Estimated by a model fitted to DFT

{"formula": "rhombohedral BaTiF6 (11-20) deposited on cubic SnTe (100)", "xc": "estimated r2SCAN+rVV10", "separation work [J/m^2]": 0.21}
{"formula": "Ru (0001)/antifluorite-type Na2O (110) interface", "xc": "estimated r2SCAN+rVV10", "remark": "this method failed a lab check: a work of adhesion's change between two substrates", "ideal work of separation (W_sep) [J/m^2]": 1.24}
{"formula": "P63mc CdSe(11-20) on Fm-3m KBr(100)", "xc": "estimated r2SCAN+rVV10", "separation work [J/m^2]": 0.21}
{"formula": "tetragonal CoSn2 (110) deposited on tetragonal SnO (001)", "xc": "estimated r2SCAN+rVV10", "remark": "this method failed a lab check: work of separation", "separation work [J/m^2]": 0.52}
{"formula": "Al3Sc (111)/TiAl-ended antiperovskite-type Ti3AlC (001) interface", "xc": "estimated r2SCAN+rVV10", "remark": "this method has passed no lab check, and failed one on pairs that react", "ideal work of separation (W_sep) [J/m^2]": 2.53}
{"formula": "hexagonal V2AlC (0001) deposited on orthorhombic SiS2 (100)", "xc": "estimated r2SCAN+rVV10", "remark": "this method failed a lab check: work of separation", "separation work [J/m^2]": 2.56}
{"formula": "6H SiC(0001)B on P63mc GaN(10-10)", "xc": "estimated r2SCAN+rVV10", "separation work [J/m^2]": 3.07}
{"formula": "cubic YPd3 (100) deposited on cubic Y2C3 (100)", "xc": "estimated r2SCAN+rVV10", "separation work [J/m^2]": 2.83}